In place of calculations or measurements, all entries below give a machine-learned model's estimate of what the named method would yield. Some random noise has been added.

Note on the product of the Co interstitial falling into a vacancy left by a missing Zn atom in zinc-blende ZnSe: pair binding energy (energy of the isolated neutral defects minus that of the neutral pair) with estimated HSE06 is 3.95 eV.
Density functional theory with estimated HSE06 puts the pair binding energy (energy of the isolated neutral defects minus that of the neutral pair) for the Al interstitial directly beside Se at a site normally held by O in rhombohedral LaAlO3 at about 0.6 eV.
For the nearest-neighbour pair of Si occupying one O site and a single O interstitial in hexagonal La2O3 (remark: all defects neutral), the estimated HSE06 pairwise binding energy is about 3.1 eV.
The pairing energy (isolated neutral defects minus neutral pair, positive if bound) that estimated HSE06 assigns to the O monovacancy and Bi on the Zr sublattice in adjacent positions in the HfZrO4 lattice is about 1.9 eV.
With exchange and correlation described by estimated HSE06, the binding energy (neutral pair relative to its separate neutral parts, positive if bound) for the 1NN complex of one Si atom in place of a host Ga atom with one Y atom in place of a host In atom in InGaZnO4 is 0.7 eV.
The short answer is that the estimated HSE06 defect binding energy (pair and separate parts all uncharged, positive means bound) for the nearest-neighbour pair of the Zn adatom and As at a site normally held by Te in monolayer MoTe2 is 1.4 eV.
Using estimated HSE06, we find that the neutral-state binding energy for the Fe_Ge substitutional defect in the first coordination shell of one Bi atom in place of a host O atom in GeO2 (P3121) is 1.9 eV.
Estimated binding energy (separated minus paired, all defects neutral) for an extra F atom between lattice sites paired with the Zn-on-Si substitution at nearest-neighbour distance in α-quartz SiO2 (estimated HSE06): about 2.9 eV.
Note on a pair of adjacent defects in CeO2 comprising F on the O sublattice and the O monovacancy (remark: all defects neutral): defect-pair binding energy with estimated HSE06 is 0.3 eV.
Within estimated HSE06, the pair dissociation energy (energy needed to split the neutral pair into isolated neutral defects) for an interstitial F atom as a nearest neighbour of substitutional Bi on the Sb site in GaSb comes to 0.8 eV.
Going by estimated HSE06, the pair binding energy (energy of the isolated neutral defects minus that of the neutral pair) for the 1NN complex of substitutional P on the Se site with a single Pt adatom in monolayer WSe2 should be 2.2 eV.
